Machine-learning estimates, not calculations

compound & space group & case & functional & remark & result \\
\hline
h-boron nitride & - & complex formed by a N antisite on the B site and a Li-on-B substitution & estimated HSE06 & - & binding energy (positive if they attract) (Li_B(-1) + N_B(+1) → Li_B–N_B(0)) 3.21 eV \\
gallium arsenide & - & complex formed by the Li interstitial and a Re-on-Ga substitution & ML-predicted HSE06 & shallow levels aren't counted & transition level above valence band (+1/0) 0.92 eV \\
magnesium oxide & - & complex formed by the H interstitial and a C-on-O substitution & ML-predicted HSE06 & - & binding energy (positive if they attract) (C_O(-2) + H_i(+1) → C_O–H_i(-1)) 3.84 eV \\
silicon & - & complex formed by the Mn interstitial and a substitutional Al impurity & estimated HSE06 & - & binding energy (positive if they attract) (between neutral defects) 1.69 eV \\
cadmium telluride & - & complex formed by an I-on-Te substitution and a Br-on-Te substitution & ML-estimated HSE06 & - & binding energy (positive if they attract) (Br_Te(+1) + I_Te(+1) → Br_Te–I_Te(+2)) -0.18 eV \\
anatase titanium dioxide & I4₁/amd & complex formed by the vanadium interstitial and a Mg-on-Ti substitution & ML-HSE06 & - & binding energy (positive if they attract) (Mg_Ti(-2) + vanadium_i(0) → Mg_Ti–vanadium_i(-2)) 0.28 eV \\
germanium & - & complex formed by the Be interstitial and a substitutional Al impurity & ML-estimated HSE06 & shallow levels aren't counted & transition level above valence band (+1/-1) 0.66 eV \\
SiC & F-43m & Ru migration by the interstitial mechanism, 3C, charge 0 & estimated HSE06 & - & migration barrier 2.22 eV \\
beta-silicon nitride & P6₃/m & complex formed by the O interstitial and a Zr-on-Si substitution & ML-predicted HSE06 & shallow levels aren't counted & transition level above valence band (0/-2) 2.33 eV \\
nickel disilicide & Fm3̄m & diffusion of the Cu_Si-V_Si complex, fluorite-type & ML-estimated r2SCAN & - & migration barrier 1.84 eV \\
α-Al2O3 & R-3c & La on Al's site next to interstitial vanadium (V, which isn't a vacancy) & estimated HSE06 & - & binding energy (positive if they attract) (La_Al(0) + vanadium_i(0) → La_Al–vanadium_i(0)) 0.55 eV \\
baddeleyite-type hafnium oxide & - & complex formed by the Na interstitial and the Cu interstitial & ML-predicted HSE06 & - & binding energy (positive if they attract) (Cu_i(-1) + Na_i(-1) → Cu_i–Na_i(-2)) 0.33 eV \\
zinc sulfide & F4̄3m & migration of the Ta interstitial, zinc-blende, charge state +3 & estimated HSE06 & - & migration barrier 1.34 eV \\
ordered Hf₀.₅Zr₀.₅O₂ & Pc & complex formed by a Hf antisite on the Zr site and an Al-on-Zr substitution, chemically ordered alloy & estimated HSE06 & shallow levels aren't counted & transition level above valence band (+1/0) 0.59 eV \\
rhombohedral LaAlO3 & R-3c & N on O's site next to Sb on Al's site & ML-estimated HSE06 & - & binding energy (positive if they attract) (N_O(0) + Sb_Al(+2) → N_O–Sb_Al(+2)) 0.35 eV \\
monoclinic zirconia & P2₁/c & complex formed by a Zr vacancy and a Li-on-Zr substitution & surrogate HSE06 & - & binding energy (positive if they attract) (Fermi level at the host's own trapped hole's level) 0.67 eV \\